Estimates, from a fitted model

For each compound: ML-estimated Debye characteristic temperature [K]; ML-estimated thermal conductivity [W/(m K)]
IrSi2P3 | 488 13.5
GdCdP | 271 2.11
S0.4Nb0.6 | 364 7.2
Ir0.116Ti0.464Rh0.36Se2 | 227 3.07
La3Cu4Sn13 | 231 18.8
CaSbCd | 223 1.73
B2.46Mo5P0.54 | 512 23.2
Zr0.98Hf0.02 | 278 20.2